Machine-learning estimates, not calculations

ferroelectric orthorhombic HfO2, nearest-neighbour pair of the Sr_Hf substitutional defect and Fe at a site normally held by Hf | ML-estimated HSE06 | binding energy (positive if they attract) (Fe_Hf(0) + Sr_Hf(-1) → Fe_Hf–Sr_Hf(-1)) 0.85 eV
diamond cubic Si, 1NN complex of an extra Fe atom between lattice sites with substitutional Ag on the Si site | estimated HSE06 | binding energy for Ag_Si(-1) + Fe_i(0) → Ag_Si–Fe_i(-1) 1.15 eV
α-Al2O3, Li occupying one Al site immediately neighbouring Ge on the Al sublattice | ML-HSE06 | binding energy of the pair in charge state -1 1.18 eV
wurtzite AlN, Be on Al's site next to Fe on Al's site | surrogate HSE06 | binding energy for Be_Al(0) + Fe_Al(+1) → Be_Al–Fe_Al(+1) 0.14 eV